Estimates from a network trained on simulations for possibly hypothetical materials (not simulated directly).

ML-r2SCAN+rVV10 gives the CoAl (110)/rock salt-type KCl (001) interface (remark: this method failed a lab check) a work of separation W_sep of 0.30 J m-2.

ML-r2SCAN+rVV10 gives CuAu(101) on CaTiO3(100) (orthorhombic perovskite structure) (remark: this method failed a lab check) a work of separation W_sep of 0.84 J m-2.

ML-r2SCAN+rVV10 predicts that the Re (0001)/In2O3 (0001) (corundum type) interface (remark: this method failed a lab check) has a work of separation W_sep of 1.54 J m-2.

ML-r2SCAN+rVV10 gives the Ni (111)/TiSi2 (010) (C54 type) interface (remark: this method failed a lab check) a work of separation W_sep of 4.13 J m-2.

ML-r2SCAN+rVV10 gives CuPd(110) on Mg-ended KMgF3(001) (cubic perovskite structure) (remark: this method failed a lab check) a work of separation W_sep of 0.60 J m-2.

ML-r2SCAN+rVV10 predicts that the NiAl (110)/CrB-type TaB (101) interface (remark: this method failed a lab check) has a work of separation W_sep of 3.60 J m-2.

ML-r2SCAN+rVV10 predicts that Cd(0001) on MgO(001) (rock salt structure) (remark: this method failed a lab check) has a work of separation W_sep of 0.50 J m-2.

ML-r2SCAN+rVV10 gives the Al3Sc (111)/MnP-type NiGe (011) interface (remark: this method failed a lab check) a work of separation W_sep of 2.26 J m-2.

ML-r2SCAN+rVV10 gives the Pt (001)/orthorhombic perovskite-type LaInO3 (001) interface (remark: this method failed a lab check) a work of separation W_sep of 1.94 J m-2.

ML-r2SCAN+rVV10 gives Ir(001) on Sn-ended SrSnO3(010) (orthorhombic perovskite structure) (remark: this method failed a lab check) a work of separation W_sep of 2.33 J m-2.

ML-r2SCAN+rVV10 predicts that Cu3Au(111) on Y2SiO5(001) (X2 oxyorthosilicate structure) (remark: this method failed a lab check) has a work of separation W_sep of 0.91 J m-2.

ML-r2SCAN+rVV10 gives the Sc (0001)/rock salt-type KCl (001) interface (remark: this method failed a lab check) a work of separation W_sep of 0.41 J m-2.

ML-r2SCAN+rVV10 predicts that the CuZn (110)/X2 oxyorthosilicate-type Y2SiO5 (001) interface (remark: this method failed a lab check) has a work of separation W_sep of 0.93 J m-2.

ML-r2SCAN+rVV10 predicts that the Ni (111)/rutile-type SnO2 (101) interface (remark: this method failed a lab check) has a work of separation W_sep of 2.22 J m-2.

ML-r2SCAN+rVV10 gives La(001) on ZnAl2O4(001) (spinel structure) (remark: this method failed a lab check) a work of separation W_sep of 1.68 J m-2.

ML-r2SCAN+rVV10 gives the W (110)/A-type sesquioxide-type La2O3 (0001) interface (remark: this method failed a lab check) a work of separation W_sep of 1.62 J m-2.